Machine-learning estimates, not calculations

Formula  Symmetry  System  Method  Remark  Result
wurtzite AlN  -  Br on the N sublattice next to As substituting for N  ML-HSE06  shallow levels aren't counted  thermodynamic charge transition level (+2/0) from the valence band 4.26 eV
monoclinic ZrO2  P21/c  Mn_Zr-V_Zr pair  ML-HSE06  shallow levels aren't counted  ε(-5/-6) − E_V 3.78 eV
β-Ga2O3  -  first-neighbour pair formed by an extra Ga atom between lattice sites and Re substituting for Ga  estimated HSE06  -  Fermi-level-dependent binding energy at the conduction band's bottom 1.26 eV
cubic diamond (C)  -  nearest-neighbour configuration of a single Cu atom replacing C and one Sn atom in place of a host C atom  ML-predicted HSE06  shallow levels aren't counted  ε(0/-1) referenced to the valence band edge 1.9 eV
4H-SiC  -  As_C substitutional defect paired with Mg occupying one Si site at nearest-neighbour distance  ML-HSE06  shallow levels aren't counted  ε(+1/0) − E_V 0.51 eV
diamond cubic silicon  Fd-3m, No. 227  complex of a substitutional B dopant and vanadium in an interstitial position  ML-estimated HSE06  -  binding energy (positive if they attract) (Fermi level at the conduction band's bottom) 0.4 eV
cubic Sc2O3  Ia-3  Ca_Sc-H_i pair  ML-HSE06  -  binding energy at E_F = the conduction band's bottom -0.19 eV
α-Al2O3  -  complex of Al on the O site and a Be atom occupying an Al site  surrogate HSE06  -  binding energy in the neutral charge state 4.94 eV
diamond-cubic Ge  Fd-3m  1NN complex of the Cl_i defect with the K_i defect  ML-HSE06  shallow levels aren't counted  E_C − ε(+2/+1) 0.34 eV
bixbyite In2O3  Ia-3  single S atom replacing O and one H atom in an interstitial position side by side  ML-estimated HSE06  -  binding energy (Fermi level at the host's own trapped hole's level) -1.63 eV
Y2O3  -  interstitially diffusing P with charge +5, bixbyite  surrogate r2SCAN  -  diffusion barrier 2.75 eV
TiO2  P42/mnm  Si hopping via vacancies, rutile, on O's site, paired with a vacancy of O, charge 0  estimated r2SCAN  -  kinetic barrier to long-range diffusion 2.11 eV
α-quartz SiO2  -  nearest-neighbor pair of a Ca_Si substitution and carbon on the oxygen site  ML-estimated HSE06  shallow levels aren't counted  (-3/-4) level measured from the valence band maximum 6.95 eV
wurtzite ZnO  -  one Mo atom in place of a host Zn atom in the first coordination shell of the S-on-O substitution  ML-HSE06  shallow levels aren't counted  ε(+1/0) measured down from the conduction band edge 0.04 eV
polar orthorhombic HfO2  -  Si_O-F_i pair  ML-estimated HSE06  -  energy gain upon Si_O(0) + F_i(-1) → Si_O–F_i(-1) 1.24 eV
2H-WSe2  -  C_Se-Sb_W pair  surrogate HSE06  -  binding energy at E_F = the conduction band's bottom -0.55 eV